Provenance: each value below was estimated by a machine-learned model emulating the named method, and none was calculated or measured. Some random noise has been added.

What does ML-r2SCAN+rVV10 give for the relaxed interfacial work of separation of RuAl(110) bonded to MoC(10-10) with an amount of F equivalent to 0.58 ML in between (remark: this method has passed no lab check, and failed one on pairs that react)? 0.2 J/m².
In the ML-r²SCAN description of a layer of Mo(110) on a substrate of LaScO3(100) with 3.3 atoms of Al per square nanometre sandwiched between them (remark: not checked against measurements), the work of separation (relaxed separated slabs minus the joined interface, per unit area, with the impurity on its preferred side) is 1.04 J/m².
Based on ML-r²SCAN, the separation energy per unit area (after relaxation, impurity kept on the side that minimizes the energy) for the Fe(110)/Ni2B(101) stack with F at a dose of 6.3e14 cm^-2 between the layers (remark: not checked against measurements) is estimated at 1.46 J/m².
The value we adopt for the ML-r2SCAN+rVV10 work of separation (relaxed, with the impurity staying on whichever surface gives the lower energy) of the Pd(001)/NbN(001) junction incorporating 3/4 ML of F (remark: this method has passed no lab check, and failed one on pairs that react) is about 0.6 J/m².
For Sc(0001) deposited over F impurities at 7.7e14 cm⁻² on MgAl2O4(001) (remark: this method failed a lab check: a work of adhesion's change between two substrates), ML-r2SCAN+rVV10 gives the separation energy per unit area (after relaxation, impurity kept on the side that minimizes the energy) as 0.43 J/m².
[ML-r²SCAN] The separation energy per unit area (after relaxation, impurity kept on the side that minimizes the energy) for a layer of Co(0001) on a substrate of CeO2(111) with Cl at 0.43 monolayer coverage sandwiched between them (remark: not checked against measurements) is about 0.1 J/m².
For the Ti(0001)-on-LaScO3(010) interface carrying O impurities at 1.3e15 cm⁻² (remark: this method failed a lab check: a work of adhesion's change between two substrates), the work of separation at the ML-r2SCAN+rVV10 level of theory is 1.9 J/m².
